At the ML-r2SCAN level, Tb₃Er₆Zr₂ScCd₆ (space group Cmmm, No. 65) shows a resistivity ρ at 300 K of 99 μΩ cm. According to ML-r2SCAN, Li₂MgAl₃Pt₂ (space group Pc, No. 7) has a resistivity ρ at 300 K of 11.9 μΩ cm. At the ML-PBEsol with spin–orbit coupling level, Ta₄WSi₃ (space group I4/mcm, No. 140) shows a resistivity ρ at 300 K of 63 μΩ cm. At the ML-PBEsol level, CuTiO₂ (space group C2/m, No. 12) shows a resistivity ρ at 300 K of 33.8 μΩ cm.